Output of a DFT surrogate (not simulated directly).

Calculations on a single magnesium impurity atom in alpha-Cr with ML-r2SCAN meta-GGA yield an enthalpy of solution from the pure element of 1.29 eV.
With ML-r2SCAN+rVV10, we obtain for AuBa₈P₅ [I4̄] (temperature: 300) a mean κ_lat at 300 K with no phonon–isotope scattering (r2SCAN phonon BTE) of 1.08 W/m·K.
Calculations on amorphous Ge43Sb19Se22Te16 with ML-r2SCAN+rVV10 (remark: a learned potential made the glass) yield a formation energy per atom of 0.01 eV/atom.
With ML-HSE06 hybrid DFT, we obtain for H₅P₃O₁₀ [P1̄] an optical dielectric constant of 2.30.